* Rb₂CuAsO₄ (P2₁/m), paired Rb-on-As and As-on-Rb antisites, charge: 0: ML-DFT (r2SCAN) formation energy of a close antisite pair 5.45 eV
* BaV₃O₇ (Pmmn), neutral vanadium monovacancy, vanadium chemical potential at its upper limit: ML-r²SCAN+U formation energy E_f 5.60 eV
* Ba₃Ca₄O₇ (R3̄m): ML-hybrid DFT (HSE06) (remark: without LO-TO splitting) highest Γ-point phonon frequency 508 cm-1
* La8Zr3Ga2Se6N10 (P1): ML-hybrid DFT (HSE06) estimated VBM–CBM gap 2.20 eV
* rutile-structured TiO₂(100)/Ti(0001) interface: ML-r²SCAN+rVV10 with HSE06 band edges n-type Schottky barrier height 0.32 eV
* ScNiSb (F4̄3m), C substitutional on Sb: ML-r²SCAN with HSE06 band edges (remark: further charges may be stable) E(0/-) - E_VBM 0.00 eV
* Sr4In3GaGe4H4 (P63), (10-10) surface: ML-r²SCAN+rVV10 ionization energy 3.76 eV
* Gd₃GaCo₁₀Cu₂Sn₅Pd₂ (P4̄m2): ML-DFT (r2SCAN) modulus of rigidity 49 GPa
* Hf₂Sb₃(0 0 1) (P4/nmm): ML-r²SCAN+rVV10 E_surf 0.74 J/m²
* NiPdS₂ (P4/mmm): ML-DFT (r2SCAN) modulus of rigidity 30.4 GPa
* hexagonal Ru(101̄0)/tetragonal MoO₂(001) stack: ML-r²SCAN+rVV10 (remark: this method failed a lab check) work of separation 3.04 J/m²
* Nb2AgPd (R3), (12-32) surface: ML-DFT (r2SCAN) ΔE_H* (r2SCAN) -0.92 eV